H$_3$PS$_4$ (#31), O on the H site (OH), in the growth limit that most favours this defect
functional: ML-r²SCAN with HSE06 band edges
remark: further charges may be stable
formation energy with the Fermi level at midgap: 1.32 eV

CrGaO$_4$ (#58), H interstitial defect (H$_{\mathrm{i}}$), in the growth limit that most favours this defect
functional: ML-r²SCAN with HSE06 band edges
remark: further charges may be stable
formation energy with the Fermi level at midgap: 0.24 eV

Ga9Cu3Te2P6S4 (R-3m), S vacancy, in the growth that favours it most
functional: ML-r²SCAN with HSE06 band edges
remark: further charges may be stable
formation energy with the Fermi level at midgap: 1.51 eV

SiP$_2$ (#55), Se on the P site (SeP), in the growth limit that most favours this defect
functional: ML-r²SCAN+rVV10 with HSE06 band edges
remark: further charges may be stable
formation energy with the Fermi level at midgap: 0.71 eV

CuLa$_3$SiSe$_7$ (#173), Br on the Se site (BrSe), in the growth limit that most favours this defect
functional: ML-r²SCAN+rVV10 with HSE06 band edges
remark: further charges may be stable
formation energy with the Fermi level at midgap: 0.59 eV

bodieite (Bi$_2$SO$_{10}$Te$_2$), F on the O site (FO), in the growth limit that most favours this defect
functional: ML-r²SCAN with HSE06 band edges
remark: further charges may be stable
formation energy with the Fermi level at midgap: 0.44 eV

CuYS$_2$ (#62), Al interstitial defect (Al$_{\mathrm{i}}$), in the growth limit that most favours this defect
functional: ML-r²SCAN with HSE06 band edges
remark: further charges may be stable
formation energy with the Fermi level at midgap: 2.92 eV

SiS$_2$ (#14), S vacancy (VS), in the growth limit that most favours this defect
functional: ML-r²SCAN with HSE06 band edges
remark: further charges may be stable
formation energy with the Fermi level at midgap: 1.33 eV

MoMg$_3$N$_4$ (#121), Cl interstitial defect (Cl$_{\mathrm{i}}$), in the growth limit that most favours this defect
functional: ML-r²SCAN with HSE06 band edges
remark: further charges may be stable
formation energy with the Fermi level at midgap: 5.76 eV

Sb$_2$Se$_3$ (#12), Se vacancy (VSe), in the growth limit that most favours this defect
functional: ML-r²SCAN+rVV10 with HSE06 band edges
remark: further charges may be stable
formation energy with the Fermi level at midgap: 0.90 eV

TiO2 (Pca21), O vacancy, in the growth that favours it most
functional: ML-r²SCAN with HSE06 band edges
remark: further charges may be stable
formation energy with the Fermi level at midgap: -1.25 eV

H$_2$Te$_3$O$_8$ (#4), H vacancy (VH)
functional: an ML model of the study of a defect (r²SCAN, against HSE06's band edges)
remark: further charges may be stable
formation energy of the defect with the Fermi level at mid-gap, under growth conditions that favour it: 0.27 eV

Mg2GeO4 (Imma), Cl on O's site, in the growth that favours it most
functional: ML-r²SCAN with HSE06 band edges
remark: further charges may be stable
formation energy with the Fermi level at midgap: 1.15 eV

CaB$_4$S$_7$ (#31), N on the S site (NS), in the growth limit that most favours this defect
functional: ML-r²SCAN with HSE06 band edges
remark: further charges may be stable
formation energy with the Fermi level at midgap: 1.20 eV

ZnP$_2$O$_6$ (#15), C on the O site (CO), in the growth limit that most favours this defect
functional: ML-r²SCAN with HSE06 band edges
remark: further charges may be stable
formation energy with the Fermi level at midgap: 3.91 eV

NiCd$_7$Zn$_{32}$O$_{40}$ (#4), Li interstitial defect (Li$_{\mathrm{i}}$), in the growth limit that most favours this defect
functional: ML-r²SCAN with HSE06 band edges
remark: further charges may be stable
formation energy with the Fermi level at midgap: -0.17 eV

Si$_3$N$_4$ (#159), Al on the Si site (AlSi)
functional: an ML model of the study of a defect (r²SCAN, against HSE06's band edges, with one trapped carrier's self-interaction removed)
remark: further charges may be stable
formation energy of the defect with the Fermi level at mid-gap, under growth conditions that favour it: -0.08 eV

ThPbTl$_2$S$_4$ (#10), Th antisite on the Pb site (ThPb), in the growth limit that most favours this defect
functional: ML-r²SCAN+rVV10 with HSE06 band edges
remark: further charges may be stable
formation energy with the Fermi level at midgap: 0.47 eV

AcNaP$_2$S$_6$ (#2), Na vacancy (VNa), in the growth limit that most favours this defect
functional: ML-r²SCAN+rVV10 with HSE06 band edges
remark: further charges may be stable
formation energy with the Fermi level at midgap: -0.29 eV

RuTe2 (Pa-3), O on Te's site, in the growth that favours it most
functional: ML-r²SCAN with HSE06 band edges
remark: further charges may be stable
formation energy with the Fermi level at midgap: 2.36 eV

ordered W$_{0.5}$Mo$_{0.5}$Se$_2$ (#35), Sb on the W site (SbW), in the growth limit that most favours this defect
functional: ML-r²SCAN+rVV10 with HSE06 band edges
remark: further charges may be stable
formation energy with the Fermi level at midgap: 2.09 eV

Ca$_9$O$_2$F$_{14}$ (#147), N interstitial defect (N$_{\mathrm{i}}$), in the growth limit that most favours this defect
functional: ML-r²SCAN with HSE06 band edges
remark: further charges may be stable
formation energy with the Fermi level at midgap: 4.87 eV

Mg2SnTe2Cl2 (R-3m), interstitial H
functional: an ML model of the study of a defect (r²SCAN+rVV10, against HSE06's band edges)
remark: further charges may be stable
formation energy of the defect with the Fermi level at mid-gap, under growth conditions that favour it: 1.38 eV

Pb2TaO2(SeO3)2Cl (P21), Cl vacancy, in the growth that favours it most
functional: ML-r²SCAN with HSE06 band edges
remark: further charges may be stable
formation energy with the Fermi level at midgap: 0.46 eV